RbBi3Te2S10 (space group P21212) was studied in ML-r²SCAN+rVV10 and r²SCAN, where its electron Frohlich coupling equals 1.7.
MgCaGe2O6 (space group C2/c) was studied in ML-DFT-r2SCAN, where its electron Frohlich coupling equals 1.8.
Within ML-r²SCAN+rVV10 and r²SCAN, NiWS4 (space group Ibam, orthorhombic) is found to have an electron Frohlich coupling of 0.16.
Tl3Np2O7 (space group I4/mmm, tetragonal) was studied in ML-DFT-r2SCAN, where its electron Frohlich coupling equals 4.
Within ML-DFT-r2SCAN, Er3MgBiTe3Se4 (space group P-1, triclinic) is found to have an electron Frohlich coupling of 1.3.
Ge2SiS6 (space group C2/c) was studied in ML-r²SCAN+rVV10 and r²SCAN, where its electron Frohlich coupling equals 1.1.
CsZnGaSe3 (space group Cm, monoclinic) was studied in ML-DFT-r2SCAN, where its electron Frohlich coupling equals 1.2.
Y2Be2O5 (space group C2/c, monoclinic) was studied in ML-DFT-r2SCAN, where its electron Frohlich coupling equals 4.